Surrogate-model predictions

crystal & functional & remark & result \\
\hline
Pm-3m Ni3Si(111) on R-3 ZnPdF6(0001) & estimated r2SCAN+rVV10 & this method failed a lab check: work of separation & work of interfacial separation 2.68 J/m^2 \\
Na(100)/Ti3AlC2(0001) junction & estimated r2SCAN+rVV10 & - & work of interfacial separation 1.21 J/m^2 \\
Hf(10-11)/HfRu(100) junction & estimated r2SCAN+rVV10 & - & work of interfacial separation 5.71 J/m^2 \\
hexagonal NbN(10-10)/Sn(101) junction & estimated r2SCAN+rVV10 & - & work of interfacial separation 1.21 J/m^2 \\
NiAs(10-11)/AlInN2(100) [wurtzite (11-20)] junction & estimated r2SCAN+rVV10 & this method failed a lab check: work of separation & work of interfacial separation 2.05 J/m^2 \\
Nb(110)/MoN(0001) (δ-MoN structure) & estimated r2SCAN+rVV10 & this method has passed no lab check, and failed one on pairs that react & work of separation (WoS) 4.98 J/m^2 \\
Sr2In2O5(100)/SrF2(110) junction & estimated r2SCAN+rVV10 & - & work of interfacial separation 0.91 J/m^2 \\
TiTe2(0001)/InSb(110) junction & estimated r2SCAN+rVV10 & this method failed a lab check: work of separation & work of interfacial separation 0.24 J/m^2 \\
AlInN2(010) [wurtzite (10-10)]/Rh2O3(100) junction & estimated r2SCAN+rVV10 & - & work of interfacial separation 1.93 J/m^2 \\
Mo(100)/MgCu2(100) junction & estimated r2SCAN+rVV10 & - & work of interfacial separation 3.64 J/m^2 \\
tetragonal MoO2(101)/LiTl(111) junction & estimated r2SCAN+rVV10 & - & work of interfacial separation 1.78 J/m^2 \\
Mo2B(101)/VRh3(100) junction & estimated r2SCAN+rVV10 & - & work of interfacial separation 5.31 J/m^2 \\
PbS(110)/PrOBr(001) junction & estimated r2SCAN+rVV10 & - & work of interfacial separation 0.32 J/m^2 \\
Rb2S(110)/AlGaAs2(112) [zincblende (110)] junction & estimated r2SCAN+rVV10 & - & work of interfacial separation 0.88 J/m^2 \\
Bi(0001)/Pd3P2S8(0001) junction & estimated r2SCAN+rVV10 & this method failed a lab check: work of separation & work of interfacial separation 0.15 J/m^2 \\
Lu(0001)/LaZn(110) junction & estimated r2SCAN+rVV10 & - & work of interfacial separation 2.25 J/m^2 \\